Output of a DFT surrogate

[ML-r²SCAN+rVV10 with HSE06 band edges] Fm-3m Cu(111) on a P42/mnm SnO2(101) substrate (remark: this method failed a lab check): barrier height Φ_Bn = 0.1 eV
[an ML model of a dielectric-dependent hybrid + spin-orbit coupling] β-Al0.5In0.25Ga1.25O3/β-(Al0.625Ga0.375)2O3 heterojunction, coherently strained to (−201)-oriented β-Al0.5Ga1.5O3 (remark: this method failed a lab check): band offset VBM(β-Al0.5In0.25Ga1.25O3) − VBM(β-Al1.25Ga0.75O3) = 0.5 eV
[ML-r²SCAN+rVV10] film of Pm-3m YZn(110) on R-3m Sb(0001) (remark: this method failed a lab check): work of separation = 1.5 J/m^2
[ML-HSE06] MoN2 (space group P-6m2, no. 187): estimated band gap = 1.4 eV
[ML-LDA] CaScPd2 (space group Fm-3m): estimated band gap = 0.0 eV
[ML-r²SCAN with HSE06 band edges] C18H34MnN4O14 (space group P-1), O vacancy (remark: further charges may be stable): (0/+) donor level above the valence band = 0.9 eV
[ML-r2SCAN] Li4In4NiGePd2 (space group F-43m, no. 216): formation energy = -0.4 eV/atom
[ML-r2SCAN] CaSc4Al6O16 (space group R3), temperature: 300: κ_L (avg., isotopically pure, 300 K, r2SCAN-BTE) = 8 W/mK
[ML-r2SCAN] Zr3Ga2Al (space group Cmmm, no. 65): bulk elastic modulus = 113 GPa
[ML-r2SCAN] a-SiO2/(Ge,Li)O_x/a-HfO2 (Ge:Li = 75:25 in the interlayer) (remark: a learned potential made the glass; this method failed a lab check; the HfO2 is largely crystalline): gate threshold voltage shift = -0.39 V
[ML-r²SCAN+rVV10] LaBi2SbPd2 (space group R-3m, no. 166): bulk elastic modulus = 83 GPa
[ML-r2SCAN] Ca2RuO4 (space group I4/mmm, no. 139), (001) surface: ionisation energy = 3.1 eV
[ML-r²SCAN with HSE06's shift] Nb0.59Zr0.41O2.295 glass (remark: a learned potential made the glass; this method failed a lab check): estimated Tauc optical gap = 4.3 eV
[ML-r2SCAN] Ti6Si2C (space group P-62m), (20-21) surface: work function Φ = 3.9 eV
[ML-r²SCAN, from the Fermi surface] VPt2 (space group Immm, no. 71): ⟨ħω_p⟩ = 4.4 eV
[ML-r²SCAN+rVV10] Ni4BiTe4 (space group C2/m), (101) surface: work function Φ = 4.6 eV
[ML-r²SCAN+U] CaNi10HgO12 (space group P-1, no. 2): bulk elastic modulus = 185 GPa
[ML-r2SCAN] Ga8Bi4SbAs3 (space group P-1): shear modulus G = 29 GPa
[ML-r²SCAN+rVV10 with HSE06 band edges] Bi2Te3 (space group R-3m, no. 166), Ge_Bi, defect formation energy minimized over growth conditions (remark: further charges may be stable): formation energy with the Fermi level at midgap = 0.2 eV
[ML-r2SCAN] AlHfSiOxNy glass (Al:Hf:Si = 47:32:21, O:N = 50:50) (remark: a learned potential made the glass): DC dielectric constant = 13
[ML-HSE06] Yb(F2AsO2)3 (space group C2/m, no. 12): estimated band gap = 4.9 eV
[ML-r2SCAN] crystalline Ru3Al on top of a-HfSiO4 (remark: a learned potential made the glass): work per unit area to separate the interface without relaxation = 1.1 J/m^2
[ML-r²SCAN with HSE06 band edges] α-Ga2O3(0001)/ScCo interface (remark: this method failed a lab check): barrier height Φ_Bn = -0.1 eV
[ML-HSE06] La8GeNi4S3 (space group R-3m, no. 166): estimated band gap = 0.0 eV